Surrogate-model predictions

Q: What does ML-estimated HSE06 give for Nb on Al's site next to interstitial H in α-Al2O3 in R-3c (remark: shallow levels aren't counted)?
A: The energy of the +2/+1 transition below the conduction band bottom is 4.49 eV.

Task: estimate the estimated HSE06 result for As on C's site next to interstitial Si in 4H-SiC in P63mc.
Answer: equilibrium binding energy at mid-gap -0.91 eV

Task: estimate the ML-predicted HSE06 result for the S_O-H_i complex in m-ZrO2.
Answer: association energy for S_O(+2) + H_i(+1) → S_O–H_i(+3) 0 eV

Q: What does estimated HSE06 give for carbon in place of one nitrogen atom paired with yttrium in place of one boron atom in h-BN in P63/mmc?
A: The binding energy (positive if they attract) (Fermi level at mid-gap) is 0.4 eV.